Output of a DFT surrogate:

ML-r2SCAN shifted to the HSE06 gap + SOC gives AgGaP2Se6 (R-3) an optical absorption edge at 10 μm⁻¹ (direct transitions only) of 2.52 eV.
ML-DFT-r2SCAN gives NaH₂AsO₄ (Pna2₁) (at a temperature of 300 K) a wave-like tunneling share of κ_L in percent of 33.6.
ML-DFT-r2SCAN predicts that Ba4Zn3In (I4/mmm) has a R at the reflectance dip of 56.8 %.
ML-r2SCAN shifted to the HSE06 gap gives LiPa2UO8 (F222) an estimated absorption onset relative to the band gap of 0.139 eV.
ML-DFT-r2SCAN predicts that Y₄CoInTe (Cmcm) has an ε″ (interband, 3 eV) of 10.1.
ML-r2SCAN+rVV10 gives Li₃SiSe₄ (P1̄) an atomisation energy per atom including spin-orbit effects of 3.49 eV/atom.
ML-DFT-r2SCAN gives Mg2Ni5GaB2 (P4/mbm) a speed of sound (transverse waves) of 3.23 km/s.
ML-DFT-r2SCAN gives CrRh₆Bi (P4/mmm) an E_form (SOC) of -0.04 eV/atom.
ML-DFT-r2SCAN gives Hf₄MoAl₃ (P4/mmm) an absorption cross section per particle volume (C_abs/V) for a small sphere immersed in water, 700 to 1350 nm of 3.79 μm²/μm³.
ML-DFT-r2SCAN gives Fe₂H (P3̄m1) a stiffness matrix element C13 of 101 GPa.
ML-DFT-HSE06 gives a vacant Sn site in ZnSnO₃ (zinc tin trioxide) (R3̄) (remark: further charges may be stable) a charge-state transition level (+/0) under the CBM of 1.62 eV.
ML-r2SCAN+rVV10 gives Bi₂RuO₅ (I4̄m2) a cohesive energy of the solid of 4.38 eV/atom.
ML-DFT-r2SCAN predicts that YPtAgAu (F4̄3m) (remark: probably metallic, and in good metals electrons carry most of the heat) has a κ_min of 0.469 W m-1 K-1.
ML-DFT-r2SCAN gives BaNiAl₁₁ (C2/m) an absorption cross section per particle volume (C_abs/V) for a small sphere immersed in water, 400 to 700 nm of 7.76 μm²/μm³.
ML-r2SCAN with HSE06 band edges predicts that a Sn-on-Si antisite defect in ordered CdSn₀.₅Si₀.₅N₂ (I4̄) (in the growth environment that most promotes this defect) (remark: further charges may be stable) has a formation energy (charge +1, Fermi level at VBM) of 0.70 eV.
ML-DFT-r2SCAN gives Zr₂CoNiSb₂ (I4̄2d) a stiffness matrix element C33 of 248 GPa.